Estimates for ideal, clean interfaces

Q: What does ML-estimated r²SCAN+rVV10 give for Ni(001) on Cu2O(111) (cuprite structure) (remark: this method failed a lab check: a work of adhesion's change between two substrates)?
A: The work of separation is 2.6 J/m².